Approximate values: calculated results with some random noise added.

In approximate DFT (r2SCAN), the binding energy E_b for (Va_Si-F_i)× formed from Va_Si′ + F_i• (positive = bound) associated with a vacancy of Si next to interstitial F in diamond cubic Si (Fd-3m) is about 2.47 eV.
For reference, the approximate DFT (r2SCAN) binding energy E_b for (O_N-Va_N)× formed from O_N• + Va_N′ (positive = bound) for a vacant N site paired with an O substitutional on N in wurtzite AlN is about 1.35 eV.
For the binding energy E_b for Fermi energy at the conduction band edge (positive = bound) for C on N's site next to Ti on Si's site in β-Si3N4 (P63/m), the approximate hybrid DFT (HSE06) value is -1.33 eV.
Q: What is the approximate hybrid DFT (HSE06) binding energy E_b for Fermi energy at mid-gap (positive = bound) for an interstitial H atom paired with a Sr substitutional on Hf in o-HfO2 (Pca2_1)? A: about 0.44 eV.
As for Ga on Al's site next to Mg on Al's site in alpha-Al2O3 (R-3c), the binding energy E_b for (Ga_Al-Mg_Al)′ formed from Ga_Al× + Mg_Al′ (positive = bound) with approximate DFT (r2SCAN) comes out at 0.13 eV.
With approximate hybrid DFT (HSE06), the binding energy E_b for (Ge_Si-Va_Si)′′ formed from Ge_Si× + Va_Si′′ (positive = bound) for a vacant Si site paired with a Ge substitutional on Si in 4H-CSi (remark: Ge_Si–v_Si can rearrange into a lower defect; v_Si can rearrange into a lower defect) is about -0.2 eV.
